A fitted model's guesses (not calculations):

ML-r²SCAN predicts that the (103) surface of Zr3MnRuGe2 (space group I41md) has a surface energy of 1.75 J/m^2.
ML-r²SCAN gives the (211) surface plane of HgAu3 (space group #221) a surface energy of 0.65 J/m^2.
ML-r²SCAN+rVV10 predicts that the (0001) surface plane of Zn (space group #194) has a surface energy of 0.68 J/m^2.
ML-r²SCAN+rVV10 predicts that the (110) surface plane of Al3MoPr (space group #221) has a surface energy of 1.71 J/m^2.
ML-r²SCAN gives the (110) surface plane of Hf3In5N8 (space group #123) a surface energy of 0.64 J/m^2.
ML-r²SCAN+U gives the (010) surface plane of W3Zn2MgO12 (space group #13) a surface energy of 0.60 J/m^2.
ML-r²SCAN+rVV10 gives the (001) surface plane of Mn2K3Br2Cl5 (space group #139) a surface energy of 0.18 J/m^2.
ML-r²SCAN predicts that the (11-20) surface plane of Sc7CoCl12 (space group #148) has a surface energy of 0.22 J/m^2.